Properties predicted by machine learning for materials that may not exist:

At the ML-r²SCAN+rVV10 level, the Te₂O₅ (001)/Cu (111) interface (remark: this method failed a lab check) shows an ideal work of separation of 1.25 J/m2.